These calculated values have been blurred a little, so none is exact

crystal	case	functional	remark	binding energy of the pair in charge state +2 [eV]
monoclinic HfO2	Sc on Hf's site next to Y on Hf's site	approximate HSE06	the host may rearrange around Sc_Hf–Y_Hf(+2); the host may rearrange around Sc_Hf(+1); the host may rearrange around Y_Hf(+1)	1.08